# Surrogate-model predictions for possibly hypothetical materials

Crystal  Space group  Method  R at the reflectance dip [%]
Mn₄FeCo₅  P4/mmm, tetragonal  ML-DFT-r2SCAN  45.5
Y₆CoIrGa₂  Fm3̄m, cubic  ML-DFT-r2SCAN  43.7
Hf₄Zr₄TiAl₇Ni₁₆  I4̄2m, tetragonal  ML-DFT-r2SCAN  43.3
ErPt₂Si  Pnma, orthorhombic  ML-DFT-r2SCAN  45.3
Cu2Ge2GaAl  Immm  ML-DFT-r2SCAN  62.1
BeIrGa₂  Fm3̄m, cubic  ML-DFT-r2SCAN  35.4
Pd₂PtGe  Fmmm, orthorhombic  ML-DFT-r2SCAN  56.9
CuNi₃Rh₄  C2, monoclinic  ML-DFT-r2SCAN  67.3
Sr₂AgAu₃  Cm, monoclinic  ML-DFT-r2SCAN  47.8
Mo₄GaCSb  Cmcm, orthorhombic  ML-DFT-r2SCAN  49.5
CaAu₄Si  F4̄3m, cubic  ML-DFT-r2SCAN  52.8
Y₂Ag₂Ge₃  Cmcm, orthorhombic  ML-DFT-r2SCAN  47.5
In₂Ti₃Au₆  R32, rhombohedral  ML-DFT-r2SCAN  47.6
LaNi3Ga6  Pmmn  ML-DFT-r2SCAN  48.5
Al₃In₃Sb₂Ir₄Rh₄  R3̄m, rhombohedral  ML-DFT-r2SCAN  44.2
La₉Ti₂Zn₇Ge₁₂Pt₈  P3m1, trigonal  ML-DFT-r2SCAN  45.2
ScAuGa₃  I4mm, tetragonal  ML-DFT-r2SCAN  58.4
Mg₂Rh₃Ge  Cmmm, orthorhombic  ML-DFT-r2SCAN  47.7
TaWPd₆  Pmm2, orthorhombic  ML-DFT-r2SCAN  54.9
Ti₄AlSiN₂  P6̄m2, hexagonal  ML-DFT-r2SCAN  48.6
SrY2P  P-3  ML-r²SCAN+rVV10  25.4
Sr3Al2SnSi  Imm2  ML-DFT-r2SCAN  39.2
Sr₂MgSn  Fm3̄m, cubic  ML-DFT-r2SCAN  51.4
Ir₂CrGa  Fm3̄m, cubic  ML-DFT-r2SCAN  49.8